Estimated by a model fitted to DFT

| Formula | Method | Remark | Result |
|---|---|---|---|
| copper dialuminide (110) [I4/mcm] grown on zinc telluride (110) [F-43m] | estimated r2SCAN+rVV10 | this method failed a lab check: work of separation | work of separation per unit area 0.81 J/m² |
| AuSn(10-11) [P63/mmc] grown on praseodymium bromide (11-20) [P63/m] | estimated r2SCAN+rVV10 | this method failed a lab check: work of separation | work of separation per unit area 0.35 J/m² |
| Ir2Si(100) [Pnma] grown on ditantalum boride (101) [I4/mcm] | estimated r2SCAN+rVV10 | - | work of separation per unit area 6.37 J/m² |
| iron(110)/MoN-ended δ-MoN-type molybdenum mononitride (11−20) stack | estimated r2SCAN+rVV10 | this method has passed no lab check, and failed one on pairs that react | interface separation energy 3.8 J/m² |
| F-43m TbNiSb(110) on F-43m CdTe(110) | estimated r2SCAN+rVV10 | - | work of separation per unit area 1.35 J/m² |
| barium zinc oxysulfide (010) [Cmcm] grown on hexaindium heptasulfide (001) [P21/m] | estimated r2SCAN+rVV10 | - | work of separation per unit area 0.54 J/m² |
| palladium(100) [Fm-3m] grown on Ir4Si5(001) [P21/m] | estimated r2SCAN+rVV10 | - | work of separation per unit area 4.39 J/m² |
| I41/amd YSi2(001) on P63/mmc Cr2AlC(0001) | estimated r2SCAN+rVV10 | - | work of separation per unit area 4.14 J/m² |
| Fm-3m Co2FeAl(110) on Fd-3m LaRh2(100) | estimated r2SCAN+rVV10 | - | work of separation per unit area 3.31 J/m² |
| Co2MnSi(110) [Fm-3m] grown on Cu3VS4(110) [P-43m] | estimated r2SCAN+rVV10 | this method failed a lab check: work of separation | work of separation per unit area 1.6 J/m² |
| Fm-3m Co2MnGa(111) on C2/m Nb6C5(110) | estimated r2SCAN+rVV10 | - | work of separation per unit area 4.57 J/m² |
| P63/mmc Be(0001) on P6/mmm YCo5(0001) | estimated r2SCAN+rVV10 | - | work of separation per unit area 4.24 J/m² |
| Ce(111) on Si-ended Ti3SiC2(0001) (312 MAX structure) | estimated r2SCAN+rVV10 | this method has passed no lab check, and failed one on pairs that react | interface separation energy 3.34 J/m² |
| trinickel silicide (100) [Pm-3m] grown on germanium(100) [Fd-3m] | estimated r2SCAN+rVV10 | this method failed a lab check: work of separation | work of separation per unit area 3.1 J/m² |
| Ti3InN(100) [Pm-3m] grown on platinum ditelluride (0001) [P-3m1] | estimated r2SCAN+rVV10 | - | work of separation per unit area 1.65 J/m² |
| rubidium auride (110) [Pm-3m] grown on tin dioxide (100) [P42/mnm] | estimated r2SCAN+rVV10 | - | work of separation per unit area 0.82 J/m² |
| platinum(111)/X2 oxyorthosilicate-type yttrium orthosilicate (001) stack | estimated r2SCAN+rVV10 | this method failed a lab check: a work of adhesion's change between two substrates | interface separation energy 1.19 J/m² |
| NaRhO2(10-14) [R-3m] grown on InGaSb2(112) [P-4m2] [zincblende (110)] | estimated r2SCAN+rVV10 | - | work of separation per unit area 1.21 J/m² |
| P6/mmm LaZn5(10-10) on Fm-3m LuS(100) | estimated r2SCAN+rVV10 | - | work of separation per unit area 1.39 J/m² |
| calcium orthostannate (010) [Pbam] grown on potassium arsenide (0001) [P63/mmc] | estimated r2SCAN+rVV10 | - | work of separation per unit area 1.19 J/m² |
| Pna21 ZnSiN2(100) on Immm LiC(101) | estimated r2SCAN+rVV10 | - | work of separation per unit area 1.59 J/m² |
| ruthenium dioxide (100) [P42/mnm] grown on molybdenum disulfide (0001) [P63/mmc] | estimated r2SCAN+rVV10 | this method failed a lab check: work of separation | work of separation per unit area 0.34 J/m² |
| pentaniobium trisilicide (110) [I4/mcm] grown on ScPtSb(110) [F-43m] | estimated r2SCAN+rVV10 | this method failed a lab check: work of separation | work of separation per unit area 2.88 J/m² |
| hafnium diboride (10-11) [P6/mmm] grown on Ir2Si(001) [Pnma] | estimated r2SCAN+rVV10 | - | work of separation per unit area 4 J/m² |